# ML estimates for real and hypothetical materials (not simulated directly)

With ML-r²SCAN, we obtain for Ba2Rh4InSn3 (001) in P-4m2 a vacuum work function of 2.1 eV.

Calculations on CsRbGd2S4 in P-6m2 with ML-r²SCAN yield an estimated bandgap of 2.6 eV.